Estimates for ideal, clean interfaces

ML-predicted r2SCAN+rVV10 run on Pnma Cr3C2(001) on Fd-3m Co3O4(100) (remark: this method failed a lab check: work of separation) finished: work of separation = 4.54 J m⁻²
ML-predicted r2SCAN+rVV10 run on NiSi2 (110)/Ti (0001) interface (remark: this method has passed no lab check, and failed one on pairs that react) finished: work of separation = 4.28 J m⁻²
ML-predicted r2SCAN+rVV10 run on tetragonal Ta2B (001)/tetragonal BaNb4O6 (100) interface finished: work of separation = 4.34 J m⁻²
ML-predicted r2SCAN+rVV10 run on cubic AuZn (100)/tetragonal Sr4P2O (101) interface (remark: this method failed a lab check: work of separation) finished: work of separation = 1.59 J m⁻²
ML-predicted r2SCAN+rVV10 run on tetragonal ZrAl3 (001)/cubic YPd3 (110) interface finished: work of separation = 3.94 J m⁻²
ML-predicted r2SCAN+rVV10 run on fcc Pt (100)/hexagonal Nb2AlC (0001) interface finished: work of separation = 6.79 J m⁻²
ML-predicted r2SCAN+rVV10 run on MoN (0001)/Ti (0001) interface (remark: this method has passed no lab check, and failed one on pairs that react) finished: work of separation = 5.88 J m⁻²
ML-predicted r2SCAN+rVV10 run on 1T-PdTe2 (0001)/hexagonal ScAl3C3 (0001) interface (remark: this method failed a lab check: work of separation) finished: work of separation = 1.38 J m⁻²
ML-predicted r2SCAN+rVV10 run on cubic ThN (100)/cubic Fe3O4 (100) interface finished: work of separation = 2.93 J m⁻²
ML-predicted r2SCAN+rVV10 run on C15 MgCu2 (100)/tetragonal ZrSiSe (001) interface finished: work of separation = 1.2 J m⁻²
ML-predicted r2SCAN+rVV10 run on ZrSi (210)/Ca (111) interface (remark: this method has passed no lab check, and failed one on pairs that react) finished: work of separation = 1.8 J m⁻²
ML-predicted r2SCAN+rVV10 run on hexagonal WN (0001)/cubic TaN (100) interface finished: work of separation = 5.15 J m⁻²
ML-predicted r2SCAN+rVV10 run on hexagonal Tb (0001)/TiSi2 (021) (Cmcm) interface finished: work of separation = 3.36 J m⁻²
ML-predicted r2SCAN+rVV10 run on orthorhombic ScGe2 (021)/monoclinic TiS3 (10-1) interface (remark: this method failed a lab check: work of separation) finished: work of separation = 0.68 J m⁻²
ML-predicted r2SCAN+rVV10 run on Fm-3m Co2MnSi(110) on I-42d CuInSe2(110) (remark: this method failed a lab check: work of separation) finished: work of separation = 1.84 J m⁻²
ML-predicted r2SCAN+rVV10 run on Fm-3m Rb2PtCl6(111) on Fm-3m K2Te(111) finished: work of separation = 0.25 J m⁻²